Approximate values: calculated results with some random noise added.

The highest TS energy among impurity hops obtained with approximate DFT-HSE06 for vacancy-assisted diffusion of substitutional Be on Zn sites in ZnTe (F-43m, zinc-blende, doubly negative) is about 1.88 eV.
The entry for vacancy-assisted diffusion of substitutional S on O sites in SnO<sub>2</sub> (P4<sub>2</sub>/mnm, rutile, doubly positive) records the approximate DFT-HSE06 highest TS energy among impurity hops as 2.59 eV.
For F migration by the vacancy mechanism in LaAlO3 (R-3c, rhombohedral, on O's site, paired with a vacancy of O, charge +1) (remark: At the highest saddle the closed shell isn't the lowest electronic state), approximate DFT-HSE06 gives the highest TS energy among impurity hops as about 2.4 eV.
Based on approximate DFT-r2SCAN, the highest TS energy among impurity hops for vacancy-assisted diffusion of substitutional Se on S sites in MoS<sub>2</sub> (P6<sub>3</sub>/mmc, bulk 2H, net charge 0) (remark: At the highest saddle the closed shell isn't the lowest electronic state; If the spin changes on the way, to 2 unpaired electrons, the barrier in r2SCAN could be as low as 2.49 eV; If the spin changes on the way, to 2 unpaired electrons, the barrier in HSE06 could be as low as 2.41 eV) is estimated at about 2.36 eV.
In this work, the highest TS energy among impurity hops for vacancy-assisted diffusion of substitutional Ti on Ir sites in Ir (Fm-3m, fcc) at the approximate DFT-r2SCAN level is about 1.35 eV.
Note on vacancy-assisted diffusion of substitutional Sr on Ge sites in GeO<sub>2</sub> (P4<sub>2</sub>/mnm, rutile, net charge -6) (remark: The guest and the vacancy have formal charges of one sign, so they may repel, and be kept together only by the definition): highest TS energy among impurity hops with approximate DFT-r2SCAN is 2.16 eV.
With approximate DFT-r2SCAN, the highest TS energy among impurity hops for vacancy-assisted diffusion of substitutional P on N sites in GaN (P6<sub>3</sub>mc, wurtzite, singly positive) is about 3.89 eV.
For reference, the approximate DFT-r2SCAN highest TS energy among impurity hops for vacancy-assisted diffusion of substitutional Al on Zr sites in ZrN (Fm-3m, rock-salt) (remark: The lowest form has the vacancy as far from the guest as the definition allows, so they may repel, and be kept together only by the definition) is 1.52 eV.
The approximate DFT-r2SCAN data give the highest TS energy among impurity hops for vanadium migration by the vacancy mechanism in W (Im-3m, bcc, on W's site, paired with a vacancy of W) as about 1.91 eV.
With approximate DFT-r2SCAN, the highest TS energy among impurity hops for Se migration by the vacancy mechanism in ZnTe (F-43m, zinc-blende, on Te's site, paired with a vacancy of Te, charge +2) is about 1.81 eV.
[approximate DFT-r2SCAN] The highest TS energy among impurity hops for F migration by the vacancy mechanism in Al2O3 (C2/m, θ-phase, on O's site, paired with a vacancy of O, charge +3) (remark: The guest and the vacancy have formal charges of one sign, so they may repel, and be kept together only by the definition) is about 1.8 eV.
The predicted highest TS energy among impurity hops for vacancy-assisted diffusion of substitutional Be on B sites in BN (F-43m, zinc-blende, net charge -4) (remark: The guest and the vacancy have formal charges of one sign, so they may repel, and be kept together only by the definition), using approximate DFT-r2SCAN, is 2.68 eV.
If approximate DFT-r2SCAN is used for vacancy-assisted diffusion of substitutional Pt on Ni sites in NiSi (Pnma, orthorhombic), the resulting highest TS energy among impurity hops is 2.19 eV.
As for Cr migration by the vacancy mechanism in W (Im-3m, bcc, on W's site, paired with a vacancy of W) (remark: The final single points moved r2SCAN's barrier by +0.25 eV, so it depends on the k-points, or on which electronic state a run finds), the highest TS energy among impurity hops with approximate DFT-r2SCAN comes out at 1.06 eV.
